Surrogate-model predictions

estimated HSE06 predicts that an arsenic–sodium defect pair (As(Si)–Na(Si)) in α-quartz silica (remark: shallow levels aren't counted) has a transition level above valence band (+1/0) of 1.25 eV.

ML-HSE06 predicts that a barium–tin defect pair (Ba(Zr)–Sn(Zr)) in monoclinic zirconia (P2₁/c) (remark: shallow levels aren't counted) has a transition level above valence band (-2/-4) of 4.59 eV.

ML-HSE06 predicts that an arsenic–niobium defect pair (As(Hf)–Nb(Hf)) in monoclinic hafnium oxide (P2₁/c) has a binding energy (positive if they attract) (As_Hf(-2) + Nb_Hf(-1) → As_Hf–Nb_Hf(-3)) of 0.1 eV.

surrogate HSE06 gives a lithium–silicon defect pair (Li(Si)–Si(N)) in beta-silicon nitride (P6₃/m) a binding energy (positive if they attract) (Li_Si(0) + Si_N(+2) → Li_Si–Si_N(+2)) of 8.11 eV.

ML-HSE06 gives a nitrogen–oxygen defect pair (N(Si)–O(C)) in 4H-silicon carbide (P6₃mc) (remark: shallow levels aren't counted) a transition level below conduction band (0/-1) of 0.22 eV.

estimated HSE06 predicts that a rhenium–tungsten defect pair (Re(Zr)–W(Hf)) in ordered Hf₀.₅Zr₀.₅O₂ (Pc) (ordered alloy phase) (remark: shallow levels aren't counted) has a transition level above valence band (-3/-4) of 5.23 eV.

ML-r²SCAN gives vacancy-assisted diffusion of substitutional titanium on silicon sites in fluorite-type nickel disilicide a migration barrier of 1.76 eV.

ML-predicted HSE06 predicts that a silicon–tantalum defect pair (Si(In)–Ta(In)) in bixbyite indium oxide has a binding energy (positive if they attract) (between neutral defects) of -0.09 eV.